crystal, symmetry, theory, result
AgMgSeI, "P1, #1", ML-r2SCAN+rVV10, hole effective mass 1.4 m_0
K4Ba6LiScBr20, "P2_1, #4", ML-r2SCAN+rVV10, hole effective mass 11 m_0
C24H30S2Se4, "P-1, #2", "ML-r2SCAN, averaged at 300 K, over all directions", direction-averaged hole mass 4 m_0
Pb2SiSe4, "P2_1/c, #14", ML-r2SCAN+rVV10, hole effective mass 1.2 m_0
KIn(SeO5)(SeO4), P21/m, ML-r2SCAN+U, hole effective mass 9 m_0
Lu3VO7, "I4/m, #87", ML-DFT (r2SCAN), hole effective mass 2.1 m_0
LiMg2InF8, P2/c, ML-DFT (r2SCAN), hole effective mass 11 m_0
Rb3Bi3CeS8, R-3m, ML-r2SCAN+rVV10, hole effective mass 1.5 m_0
ZnAlNOF6, "Pccm, #49", ML-DFT (r2SCAN), hole effective mass 11 m_0
RbNaMgP2O7, "P3m1, #156", ML-DFT (r2SCAN), hole effective mass 4 m_0
Fr2CsZn2CoF9, "C2/c, #15", ML-r2SCAN+U, hole effective mass 19 m_0
Nd3N2SBr, "Pnma, #62", ML-r2SCAN+rVV10, hole effective mass 1.6 m_0
MgAl2Te4, "P-42m, #111", ML-r2SCAN+rVV10, hole effective mass 0.8 m_0
Sr2SiO4, Pna21, ML-DFT (r2SCAN), hole effective mass 10 m_0
Bi2SiS5, "Pna2_1, #33", ML-r2SCAN+rVV10, hole effective mass 1.8 m_0
Ga2SnO4, "Ama2, #40", ML-DFT (r2SCAN), hole effective mass 2.7 m_0